{"compound": "monoclinic Cr3O5Pt", "space_group": "P2/m", "method": "ML-r2SCAN+U", "predicted band gap [eV]": 0.28}
{"compound": "scheelite-type LiY(MoO4)2", "space_group": "I-4", "method": "ML-DFT-r2SCAN", "predicted band gap [eV]": 3.53}
{"compound": "AlGaSb (Al content 6.25%)/CdMgTe (Cd content 75%) interface on GaSb(110)", "method": "ML-HSE06 + spin-orbit coupling", "remark": "this method failed a lab check", "hole barrier from the first layer into the second [eV]": 0.69}
{"compound": "crystalline Ti3AlN4 on an a-Al2O3 substrate", "method": "ML-DFT-r2SCAN", "remark": "a learned potential made the glass", "unrelaxed work of separation [J/m²]": 1.45}
{"compound": "cubic PbCd6O8(210) surface", "space_group": "Fm-3m", "method": "an ML model of the study of adsorption in HSE06 (starting from r2SCAN's structures)", "adsorption energy of OH by HSE06 [eV]": 1.18}
{"compound": "Ra2CaGa6O12", "space_group": "R-3c", "system": "(10-17) surface, from the bulk band edges", "method": "ML-DFT-r2SCAN", "ionization energy [eV]": 6.35}
{"compound": "Sc2Y5Al13", "space_group": "P4/mmm", "method": "ML-DFT-r2SCAN", "energy of formation [eV/atom]": -0.47}
{"compound": "monoclinic C12H22O2", "space_group": "P21", "method": "ML-r2SCAN+rVV10", "hole mass [m_e]": 10.0}